Machine-learning estimates, not calculations

Crystal	Space group	Case	Method	Remark	Result
tetragonal hafnium silicate	I4_1/amd, No. 141	H at an interstitial site complexed with a Be atom occupying a Si lattice site (H_i–Be_Si)	ML-estimated HSE06	-	association energy for Be_Si⁻² + H_i⁺¹ → (Be_Si-H_i)⁻¹ (energy released on pairing) 1.97 eV
alpha-quartz GeO2	P3121	S on O's site next to S on O's site	ML-predicted HSE06	shallow levels aren't counted	(+2/+1) defect level above the top of the valence band 2.11 eV
cubic boron arsenide	-	Li at an interstitial site complexed with an As antisite on the B site (Li_i–As_B)	surrogate HSE06	shallow levels aren't counted	(+3/+2) defect level above the top of the valence band 0.2 eV
rutile tin dioxide	-	S atom occupying an O lattice site complexed with an O antisite on the Sn site (S_O–O_Sn)	ML-HSE06	-	association energy for neutral defects (energy released on pairing) 2.12 eV
zircon (ZrSiO4)	-	Cu at an interstitial site complexed with a P atom occupying an O lattice site (Cu_i–P_O)	estimated HSE06	shallow levels aren't counted	(+7/+6) defect level above the top of the valence band 0.96 eV
hexagonal gallium nitride	-	Ta atom occupying a Ga lattice site complexed with a F atom occupying a N lattice site (Ta_Ga–F_N)	estimated HSE06	shallow levels aren't counted	(+4/+2) defect level above the top of the valence band 1.36 eV
β-gallium oxide	-	interstitial Cr diffusion, charge state +1	ML-estimated r2SCAN	-	migration barrier 0.31 eV
zinc-blende InP	F-43m	Be on In's site next to Lu on In's site	ML-estimated HSE06	-	association energy for Fermi energy at the valence band edge (energy released on pairing) 0.07 eV
β-silicon nitride	-	C at an interstitial site complexed with a Sr atom occupying a Si lattice site (C_i–Sr_Si)	ML-estimated HSE06	-	association energy for Sr_Si⁻² + C_i⁺¹ → (Sr_Si-C_i)⁻¹ (energy released on pairing) 2.35 eV
hexagonal La2O3	P-3m1	Se on O's site next to interstitial H	estimated HSE06	-	association energy for Se_O⁰ + H_i⁺¹ → (Se_O-H_i)⁺¹ (energy released on pairing) 0.44 eV
diamond cubic silicon	-	Li at an interstitial site complexed with Cr at an interstitial site (Li_i–Cr_i)	estimated HSE06	shallow levels aren't counted	(+2/+1) defect level below the bottom of the conduction band 0.51 eV
monoclinic hafnium oxide	P2_1/c, No. 14	Be at an interstitial site complexed with a vacancy on the Hf sublattice (Be_i–V_Hf)	estimated HSE06	-	association energy for V_Hf⁰ + Be_i⁺² → (V_Hf-Be_i)⁺² (energy released on pairing) 1.66 eV